* gallium cobalt oxide (Ga5Co3O12) in P1, #1, temperature: 300: ML-r2SCAN meta-GGA mean lattice thermal conductivity with one isotope of each element at 300 K by the Boltzmann equation in r2SCAN 20.1 W/(m K)
* rubidium potassium iridium chloride (Rb2KIrCl6) in Fm-3m, #225: ML-r2SCAN+rVV10 hole mass 4.6 m_e
* Zr2Ni on BP(001): ML-r2SCAN with HSE06 band edges (remark: this method failed a lab check) electron barrier 0.92 eV
* Y2Sr2Se2O3 in P-1, #2: ML-HSE06 hybrid DFT predicted band gap 3.53 eV
* crystalline TiAlN2 on amorphous ZrO2 with 2 O/nm² between them: ML-r2SCAN meta-GGA (remark: a learned potential made the glass) unrelaxed work of separation 4.24 J/m²
* zinc copper protactinium telluride (ZnCu5Pa2Te8) in P-4m2, #115, (001) surface plane: ML-r2SCAN meta-GGA surface energy 0.27 J/m²
* cubic SiGe(110) grown on cubic PbS(100): ML-r2SCAN+rVV10 with HSE06 band edges valence offset (film less substrate) 0.27 eV
* barium beryllium selenide (BaBeSe2) in I-42d, #122, temperature: 300: ML-r2SCAN+rVV10 mean lattice thermal conductivity with one isotope of each element at 300 K by the Boltzmann equation in r2SCAN 2.04 W/(m K)
* Re in Al at 450 K: ML-r2SCAN meta-GGA free energy of segregation to grain boundaries -0.30 eV
* niobium cobalt carbide (Nb3CoC) in Cmcm, #63: ML-r2SCAN meta-GGA energy of formation -0.34 eV per atom
* ZrPd3/GaAs(100) Schottky junction: ML-r2SCAN with HSE06 band edges (remark: this method failed a lab check) electron barrier 0.64 eV
* In0.1875Ga0.8125As0.5P0.5/Cd0.25Mg0.75S interface on GaAs(001): ML-HSE06 + SOC (remark: this method failed a lab check) hole barrier from the first layer into the second 1.99 eV
* a-Al2O3-ZrO2-Nb2O5 (27.6 mol% ZrO2 and 10.3 mol% Nb2O5, balance Al2O3): ML-r2SCAN with HSE06's shift (remark: a learned potential made the glass; this method failed a lab check) predicted Tauc gap 4.53 eV
* FeGa2S4 (2L): ML-r2SCAN+rVV10 (remark: this method failed a lab check) work of separation 0.263 J/m²
* (103) intermetallic HfCo4Sn6 surface in I-42m, #121: ML-r2SCAN meta-GGA surface energy 1.05 J/m²
* aluminum molybdenum oxide (AlMo3O6) in R32, #155, (0001) surface plane: ML-r2SCAN meta-GGA surface energy 1.59 J/m²
* AuGa2/SiGe(100) Schottky junction: ML-r2SCAN with HSE06 band edges (remark: this method failed a lab check) electron barrier 0.83 eV
* orthorhombic CaSO4(010)/tetragonal HfSiO4(100) junction: ML-r2SCAN+rVV10 (remark: this method failed a lab check) work of separation 0.93 J/m²
* gallium nickel tin antimonide (Ga2Ni7SnSb5) in P-6m2, #187: ML-r2SCAN meta-GGA mean linear thermal expansion at 300 K 13.3 ppm/K
* amorphous Fe50Si20Ta18Ge12: ML-r2SCAN meta-GGA (remark: a learned potential made the glass) formation energy -0.07 eV/atom
* (011) AlCa2SbO6 surface in P21/c, #14: ML-r2SCAN meta-GGA ionization potential 5.20 eV
* intermetallic Ti3Co4Al in P4/mmm, #123: ML-r2SCAN meta-GGA predicted band gap 0.00 eV
* CdAg2SiTeSe3 in Cm, #8: ML-r2SCAN+rVV10 hole mass 0.70 m_e
* calcium cadmium sulfide (CaCdS2) in I-42d, #122, (101) surface plane: ML-r2SCAN meta-GGA surface energy 0.55 J/m²
* Bi2Tl9Nb3La2O20 in Cm, #8: ML-r2SCAN meta-GGA bulk modulus 51.3 GPa
* K2Sc3Si2Pb3S8 in Cc: ML-r2SCAN+rVV10 energy of formation -1.36 eV per atom
* PbZr0.25Sn0.75O3/KTa0.5Sb0.5O3 interface on SrHf0.75Sn0.25O3(001): an ML model of a dielectric-dependent hybrid + SOC (remark: this method failed a lab check) electron barrier from the first layer into the second 0.11 eV
* (221) Pd36MoTc3Mn2Ti6 surface in P-43m, #215: ML-r2SCAN meta-GGA work function 4.64 eV
* ScZn12/3C-SiC(100) Schottky junction: ML-r2SCAN meta-GGA interface energy 1.89 J/m²
* potassium calcium neptunium selenide (K3Ca2NpSe6) in C2/m, #12: ML-r2SCAN+rVV10 energy of formation -1.76 eV per atom
* MnFeTiP3S12 in P-1, #2: ML-r2SCAN+U (remark: without LO-TO splitting) top optical phonon 601 cm⁻¹
* Ca2Fe2TaN5 in Pbam: ML-r2SCAN meta-GGA predicted band gap 0.52 eV